A fitted model's guesses for real and hypothetical materials

Within ML-r2SCAN meta-GGA, the (130) surface of Be2 Se3 Zn1 in Imm2 is found to have an ionization potential (IP) of 6.2 eV.

Within an ML model of a dielectric-dependent hybrid with spin–orbit coupling, the β-Al<sub>0.75</sub>Ga<sub>1.25</sub>O<sub>3</sub>/β-In<sub>0.25</sub>Ga<sub>1.75</sub>O<sub>3</sub> heterojunction on β-Al<sub>0.75</sub>Ga<sub>1.25</sub>O<sub>3</sub>(010) (remark: this method failed a lab check) is found to have a barrier height for electrons going from β-Al<sub>0.75</sub>Ga<sub>1.25</sub>O<sub>3</sub> to β-In<sub>0.25</sub>Ga<sub>1.75</sub>O<sub>3</sub> of -1.1 eV.